amorphous HfO2–BaO (95 mol% HfO2, 5 mol% BaO); ML-r2SCAN with HSE06's shift (remark: a learned potential made the glass; this method failed a lab check); predicted Tauc gap 5.48 eV
amorphous Si48Fe30Al22 oxide; ML-r2SCAN with HSE06's shift (remark: a learned potential made the glass; this method failed a lab check); predicted Tauc gap 4.51 eV
amorphous Ta2O5–GeO2–La2O3 (31.6 mol% Ta2O5, 49.6 mol% GeO2, 18.8 mol% La2O3); ML-r2SCAN with HSE06's shift (remark: a learned potential made the glass; this method failed a lab check); predicted Tauc gap 5.07 eV
amorphous HfO2–MgO (74 mol% HfO2, 26 mol% MgO); ML-r2SCAN with HSE06's shift (remark: a learned potential made the glass; this method failed a lab check); predicted Tauc gap 5.58 eV
amorphous Ge38As23Te21Se18 (at.%); ML-r2SCAN with HSE06's shift (remark: a learned potential made the glass; this method failed a lab check); predicted Tauc gap 0.61 eV
amorphous Si0.63Mg0.26B0.11O0.36N0.88; ML-r2SCAN with HSE06's shift (remark: a learned potential made the glass; this method failed a lab check); predicted Tauc gap 4.74 eV
amorphous SiO2–Lu2O3–B2O3 (86.4 mol% SiO2, 6.8 mol% Lu2O3, 6.8 mol% B2O3); ML-r2SCAN with HSE06's shift (remark: a learned potential made the glass; this method failed a lab check); predicted Tauc gap 6.88 eV
amorphous La0.77Hf0.23O1.06N0.37; ML-r2SCAN with HSE06's shift (remark: a learned potential made the glass; this method failed a lab check); predicted Tauc gap 3.24 eV
amorphous Nb2O5–B2O3 (51 mol% Nb2O5, 49 mol% B2O3); ML-r2SCAN with HSE06's shift (remark: a learned potential made the glass; this method failed a lab check); predicted Tauc gap 4.37 eV
amorphous Sc2O3–SiO2–Ta2O5 (52.5 mol% Sc2O3, 36.1 mol% SiO2, 11.5 mol% Ta2O5); ML-r2SCAN with HSE06's shift (remark: a learned potential made the glass; this method failed a lab check); predicted Tauc gap 5.36 eV
amorphous Ta92B8 oxide; ML-r2SCAN with HSE06's shift (remark: a learned potential made the glass; this method failed a lab check); predicted Tauc gap 4.69 eV
amorphous Ta77Zr15Si4Al4 oxide; ML-r2SCAN with HSE06's shift (remark: a learned potential made the glass; this method failed a lab check); predicted Tauc gap 4.74 eV